Surrogate-model predictions

ML-predicted hybrid DFT (HSE06) predicts that the sodium–iron complex (Na_i–Fe_Ga) in GaN has a binding energy (positive if they attract) (between neutral defects) of 1.23 eV.